crystal  symmetry  functional  ε_2^inter(0.75 eV)
La2Ni3PtP4  P-4m2  ML-r²SCAN  40.7
ScHfY4  P6/mmm  ML-r²SCAN  35.6
YCu3Ir4  P4/mmm  ML-r²SCAN  65
Ti5Co  P4/mmm  ML-r²SCAN  49.3
BaSc5Ca7  Imm2  ML-r²SCAN  43.7
Y3Mn2Ge7  Cmmm  ML-r²SCAN  47.3
Ti5Co4La  P4/mmm  ML-r²SCAN  37.6
ZrFe6Zn  Cmmm  ML-r²SCAN  59
Ba2Be7Ge  P-4m2  ML-r²SCAN  33.8
Sr3AuZn  Pmmn  ML-r²SCAN  39.9
NbWZn4  F-43m  ML-r²SCAN  36.0
Y2Ni2Ga  Cmmm  ML-r²SCAN  43.1